All results below come from a machine-learned surrogate that estimates what the named method would give; none is a calculation or measurement. Some random noise has been added.

Estimated r²SCAN predicts the best-site segregation energy for HfIr3 on Si(100) with substitutional Se at the interface (remark: an idealized interface) to be -2.3 eV.
In the estimated r²SCAN description of Al at an interstitial site at the junction of Y3Si5 and Ge(100) (remark: an idealized interface), the interfacial segregation energy (energy at the preferred interface site, taking the semiconductor interior as zero) is -2.51 eV.
Note on an interface between a-Nb2O5 and Si(100) containing Mn at an interstitial site (remark: an idealized interface; a learned potential made the glass): interfacial segregation energy with estimated r²SCAN is about -0.3 eV.
With estimated r²SCAN, the segregation energy (dopant energy at the best interface site minus that inside the semiconductor) for the P-on-Ge substitution at the Ge(110) face beneath a layer of Ir2Si (remark: an idealized interface) is about -1.74 eV.
